Source of all values: a machine-learned model estimating the named method's output, not calculations or measurements. Some random noise has been added.

[surrogate r2SCAN] The segregation energy per dopant atom for an interstitial Cl atom where HfSi2 (C49) meets SiGe(001) (remark: an idealized interface) is -4.1 eV.
For the segregation energy (negative when the best interface site is more stable than a site inside the semiconductor) for one Se atom in place of a host Si atom at an interface site in the YGa/Si(111) stack (remark: an idealized interface), the surrogate r2SCAN value is -4.7 eV.
Estimated interface segregation energy for the MoN/Si(001) interface with N on a host lattice site (remark: an idealized interface) (surrogate r2SCAN): about -2.1 eV.
Density functional theory with surrogate r2SCAN puts the interfacial segregation energy (energy at the preferred interface site, taking the semiconductor interior as zero) for the Ti (hcp)/Ge(001) interface with the C-on-Ge substitution (remark: an idealized interface) at -2.9 eV.
If surrogate r2SCAN is used for the Hf2Si (CuAl2 type)/SiGe(001) interface with an interstitial Zn atom (remark: an idealized interface), the resulting dopant segregation energy (best interface site relative to the semiconductor interior, negative if the interface is preferred) is -2.73 eV.
The surrogate r2SCAN result for the dopant segregation energy of an interstitial N atom located at the Si(001)/amorphous Sc0.9Al0.1O1.5 boundary (remark: an idealized interface; a learned potential made the glass) is -2.2 eV.
Next is one Au atom in an interstitial position where Ag3Sn meets Si(001) (remark: an idealized interface), where surrogate r2SCAN puts the best-site segregation energy (interface minus semiconductor interior) at about -2.5 eV.
Applied to an extra Zr atom between lattice sites at the Pd2Si/SiGe(110) interface (remark: an idealized interface), surrogate r2SCAN gives the best-site segregation energy as -2.7 eV.
For a single F interstitial sitting between the WGe2 (MoSi2 type) film and the Si(111) surface (remark: an idealized interface), the bulk-to-interface segregation energy expected from surrogate r2SCAN is -1.30 eV.
What does surrogate r2SCAN give for the interfacial segregation energy (energy at the preferred interface site, taking the semiconductor interior as zero) of the Ru interstitial at an interface site in the TiSe (relaxed from COD 1538229)/Si(001) stack (remark: an idealized interface)? about -1.24 eV.
